MgZnSi<sub>2</sub>O<sub>6</sub> orthopyroxene was studied in ML-r²SCAN shifted to the HSE06 gap, where its absorption coefficient at 589 nm from direct transitions equals 0.0 per μm. hexagonal AlN(10-10) covered by hexagonal Hf(0001), lattice match 3 was studied in ML-r²SCAN+rVV10, where its minimum atom–atom distance between film and substrate equals 2.17 Å. Sc4C2SeS (P-6m2) was studied in ML-r²SCAN, where its single-crystal elastic constant C11 equals 251 GPa. Within ML-r²SCAN, Li<sub>4</sub>TiO<sub>4</sub> (I-42m) is found to have an electron effective mass for density of states calculations of 4.3 m₀. Within ML-r²SCAN+U, Mn7SnO12 (Pa-3) is found to have a modulus of the electron spin polarization P(E<sub>F</sub>) of 100.0 %. Ba<sub>4</sub>Mg<sub>2</sub>FeAg<sub>4</sub>Sn<sub>9</sub> (P3) was studied in ML-r²SCAN, where its ε″ (interband, 0.5 eV) equals 46. BaSrTb<sub>4</sub>Co<sub>2</sub>O<sub>10</sub> (P1) was studied in ML-r²SCAN+U, where its energy offset ΔE to the next same-spin valence band equals 0.022 eV. Mg<sub>2</sub>MnSi<sub>6</sub> (Pbam) was studied in ML-r²SCAN, where its largest sphere-integrated spin magnetisation equals 1.64 μ_B. RbMgAs (P4/nmm) was studied in ML-r²SCAN, where its heat capacity per unit mass at constant volume and 298 K equals 0.383 J/g·K. Sn<sub>2</sub>MgTe<sub>2</sub>Se (Cmc2<sub>1</sub>) was studied in ML-r²SCAN+rVV10, where its vibrational free energy at 50 K equals 19.1 meV atom⁻¹. Within ML-HSE, TiB<sub>2</sub>W<sub>3</sub>O<sub>12</sub> (Pnnm) is found to have a birefringence of 0.300. Within ML-r²SCAN, Al<sub>2</sub>Re<sub>7</sub>Si<sub>7</sub>Au<sub>5</sub> (P2) is found to have an ε″ (interband, 1 eV) of 14.8. Within ML-r²SCAN+U, PbCr(AsO<sub>4</sub>)<sub>2</sub> (C2/m) (T = 300 K) is found to have a median relaxation time of heat-carrying phonons of 1.91 ps. AgAlTe2 (P21) was studied in ML-HSE, where its predicted E<sub>g</sub>^dir equals 2.00 eV. BaPt<sub>4</sub>Zn<sub>6</sub> (P-6m2) was studied in ML-r²SCAN, where its K equals 114 GPa. Hf<sub>3</sub>Ni<sub>4</sub>Sb<sub>4</sub> (P4/n) was studied in ML-r²SCAN shifted to the HSE06 gap, where its refractive index n (λ = 589 nm) equals 4.62. Within ML-r²SCAN, Cs<sub>5</sub>TlF<sub>6</sub> (P6<sub>3</sub>/m) is found to have a formation energy with SOC of -2.68 eV atom⁻¹. Within ML-r²SCAN, CsBrF<sub>4</sub> (Immm) is found to have a predicted band-gap deformation potential dE_g/d ln V of 0.88 eV. CaInH5 (P21/c) (at 300 K) was studied in ML-r²SCAN, where its phonon thermal diffusivity equals 1.13 mm²/s. Within ML-HSE, Zr<sub>Lu</sub> in Lu<sub>2</sub>ZnO<sub>4</sub> (Pnma) (remark: further charges may be stable) is found to have a donor ionization energy (+1/0) of 0.18 eV. SrSc<sub>12</sub>Ni<sub>6</sub> (Im-3) was studied in ML-r²SCAN, where its visible light transmission (VLT) through a 10 nm film equals 25.1 %. Within ML-r²SCAN, Ba<sub>2</sub>GeO<sub>4</sub> (Pnma) is found to have a single-crystal elastic constant C66 of 29.4 GPa. Sr<sub>3</sub>Pd<sub>4</sub>Bi<sub>4</sub> (Immm) was studied in ML-r²SCAN+rVV10, where its root mean square (RMS) electron velocity on the Fermi surface equals 5.13 ×10⁵ m/s. Within ML-r²SCAN, LaScO<sub>3</sub> (Pnma) (T = 300 K) is found to have a κ-weighted median phonon speed of 3.32 km/s.